Task: estimate the ML-r2SCAN result for Hf4Sc2Cu3Ge2Rh5 [Cm].
Answer: Im ε_inter at ħω = 2 eV 18